Surrogate-model predictions for real and hypothetical materials (not first-principles results).

Crystal  Symmetry  Case  Functional  Remark  Result
La-Mg-Pd compound La₂MgPd₂  No. 71  neutral vacant Pd site (Va(Pd)), in the palladium-rich limit  ML-DFT-r2SCAN  -  formation energy 2.12 eV
amorphous Zr₀.₇Lu₀.₃O₁.₈₅  -  -  ML-r²SCAN+rVV10  a learned potential made the glass  Young's modulus 134 GPa
tetragonal RuO₂(100) on top of tetragonal Sr₄P₂O(101)  -  -  ML-r²SCAN+rVV10  this method failed a lab check  work of separation 1.85 J/m²
Li₂KSbS₄  No. 154  neutral vacant S site (Va(S)), in the sulfur-rich limit  ML-DFT-r2SCAN  -  formation energy 0.93 eV